Machine-learning estimates, not calculations

P213 PdGa(111) on Im-3m W(111) by estimated r2SCAN+rVV10 → separation work 4.16 J m-2
Be(10-10) (P63/mmc) on a Sr2PdO3(001) (Immm) substrate by estimated r2SCAN+rVV10 (remark: this method failed a lab check: work of separation) → separation work 1.91 J m-2
V3B4(001) (Immm) on an AgGaTe2(110) (I-42d) substrate by estimated r2SCAN+rVV10 (remark: this method failed a lab check: work of separation) → separation work 2.37 J m-2
LaZn5(0001) (P6/mmm) on an InSe(0001) (R3m) substrate by estimated r2SCAN+rVV10 (remark: this method failed a lab check: work of separation) → separation work 0.54 J m-2
V8N(110) (P42/mnm) on a Mg3Nb6O11(01-12) (P-3m1) substrate by estimated r2SCAN+rVV10 (remark: this method failed a lab check: work of separation) → separation work 3.67 J m-2
Pr2O2S(0001) (P-3m1) on an AlAs(110) (F-43m) substrate by estimated r2SCAN+rVV10 → separation work 0.87 J m-2
YPd3(100) (Pm-3m) on a Ta3B2(100) (P4/mbm) substrate by estimated r2SCAN+rVV10 → separation work 4.25 J m-2
LaH2(110) (Fm-3m) on a W(110) (Im-3m) substrate by estimated r2SCAN+rVV10 → separation work 1.89 J m-2
P63/mmc Ru(0001) on P-62m Pt2Ge(10-10) by estimated r2SCAN+rVV10 → separation work 3.88 J m-2
CaTiO3(100) (Pnma) on a TiO2(101) (I41/amd) substrate by estimated r2SCAN+rVV10 → separation work 1.36 J m-2
P-4m2 CdZnTe2(112) [zincblende (110)] on Imma Zn2SnO4(100) [spinel (110)] by estimated r2SCAN+rVV10 → separation work 0.95 J m-2
Mo5Ge3(100) (I4/mcm) on a Nb3Se4(10-10) (P63/m) substrate by estimated r2SCAN+rVV10 → separation work 1.67 J m-2
HfIr3(100) (Pm-3m) on a SiO2(001) (P41212) substrate by estimated r2SCAN+rVV10 (remark: this method failed a lab check: work of separation) → separation work 2.7 J m-2
Pt3Te4(0001) (R-3m) on an Au(100) (Fm-3m) substrate by estimated r2SCAN+rVV10 → separation work 1.27 J m-2
CsAuCl3(001) (I4/mmm) on an AlN(11-20) (P63mc) substrate by estimated r2SCAN+rVV10 → separation work 0.34 J m-2
LaCd(111) (Pm-3m) on a SiO2(10-10) (P3221) substrate by estimated r2SCAN+rVV10 (remark: this method failed a lab check: work of separation) → separation work 3.24 J m-2